Surrogate-model predictions

GaSe(0001) [P-6m2]/AgAlS2(110) [I-42d] interface by estimated r²SCAN+rVV10 => W_sep 0.2 J m⁻²